Compound; Theory; Remark; Electron barrier [eV]
Pb(100) contact to GaS monolayer; ML-r²SCAN+rVV10 with HSE06 band edges; this method failed a lab check; 0.5